Q: What does ML-HSE06 give for C20H15OPSe2 (#2)?
A: The estimated band gap is 3.31 eV.

Task: estimate the ML-HSE06 result for Ni2(PO4)(OH)·3H2O (#14).
Answer: estimated band gap 5.65 eV

Task: estimate the ML-HSE06 result for La2H2BrCl3 (#156).
Answer: estimated band gap 5.26 eV

Task: estimate the ML-HSE06 result for MgTa4Hg4Se2S10 (#194).
Answer: estimated band gap 0.00 eV

Task: estimate the ML-HSE06 result for KCe3Tl3O6F7 (#99).
Answer: estimated band gap 1.62 eV

Task: estimate the ML-HSE06 result for GaGeI (#15).
Answer: estimated band gap 1.13 eV

Q: What does ML-DD-RSH-CAM with spin-orbit coupling give for HfZrOs2Ir2Al2 (#115)?
A: The estimated band gap is 0.60 eV.

Task: estimate the ML-HSE06 result for Cu2CdGeTe3S (#5).
Answer: estimated band gap 0.86 eV